Estimated by a model fitted to DFT

| Compound | Symmetry | System | Functional | Result |
|---|---|---|---|---|
| monoclinic ZrO2 | P21/c | K_Zr-W_Zr | surrogate HSE | E_bind (> 0 is attractive) for E_F = E_v + E_g/2 1.67 eV |
| wurtzite GaN | P63mc | V_N-Be_i | ML-predicted HSE | E_bind (> 0 is attractive) for (V_N–Be_i)^••• formed from V_N^• + Be_i^•• -0.49 eV |
| 4H-SiC | - | Ge_Si-Mn_i | ML-estimated HSE | E_bind (> 0 is attractive) for neutral defects -0.01 eV |
| monoclinic HfO2 | - | Nb_Hf-Cu_i | ML-predicted HSE | E_bind (> 0 is attractive) for (Nb_Hf–Cu_i)^• formed from Nb_Hf^× + Cu_i^• 0.32 eV |
| corundum (Al2O3) | - | Cl_O-Na_i | surrogate HSE | E_bind (> 0 is attractive) for (Cl_O–Na_i)^•• formed from Cl_O^• + Na_i^• -0.17 eV |